Estimated by a model fitted to DFT

film of NbIr (110) on iron palladium (101) by estimated r²SCAN+rVV10 => work of separation 4.1 J/m^2
film of titanium aluminide (001) on body-centered cubic tungsten (111) by estimated r²SCAN+rVV10 => work of separation 4.9 J/m^2
film of hafnium ditelluride (0001) on Co2AlSi2 (0001) by estimated r²SCAN+rVV10 => work of separation 0.5 J/m^2
R-3m KPrO2(10-14) on I-42d CuGaS2(110) by estimated r²SCAN+rVV10 => work of separation 0.7 J/m^2
film of YZn (110) on YNi2 (111) by estimated r²SCAN+rVV10 => work of separation 2.6 J/m^2
film of titanium monoboride (101) on Mn3Ga (001) by estimated r²SCAN+rVV10 => work of separation 4.3 J/m^2
film of barium hydride chloride (001) on lead tetrafluoride (001) by estimated r²SCAN+rVV10 => work of separation 0.9 J/m^2
film of nickel nitride (0001) on aluminum arsenide (111)A by estimated r²SCAN+rVV10 (remark: this method failed a lab check: work of separation) => work of separation 2.6 J/m^2